Task: estimate the ML-HSE06 result for AuAg5F6 (#12).
Answer: predicted E_gap 1.58 eV

Q: What does ML-r²SCAN give for PaYbBa2O6 (#225)?
A: The valence-band hole effective mass is 2.98 m₀.

Q: What does ML-r²SCAN give for crystalline W3Ti on amorphous SiO2 (remark: a learned potential made the glass)?
A: The unrelaxed W_sep is 2.36 J/m2.

Task: estimate the ML-r²SCAN result for the Co2FeTa2Si3(010) surface (#63).
Answer: r2SCAN-calculated sulfur adsorption energy ΔE_S -2.34 eV

Task: estimate the ML-r²SCAN result for CsPd2As2 (I4/mmm).
Answer: plasma energy ħω_p 4.47 eV

Q: What does ML-r2SCAN+rVV10 give for amorphous C43La32Zr25 oxide (remark: a learned potential made the glass)?
A: The formation energy relative to the pure elements is -3.16 eV/atom.

Task: estimate the ML-r2SCAN+rVV10 result for a-InGaSiS (atomic ratio In:Ga:Si:S = 33:7:36:24) (remark: a learned potential made the glass).
Answer: volumetric mass density 4.45 g/cm3

Q: What does ML-r2SCAN+rVV10 give for MnCoNiS3 (#11)?
A: The formation energy from the elements is -0.57 eV/atom.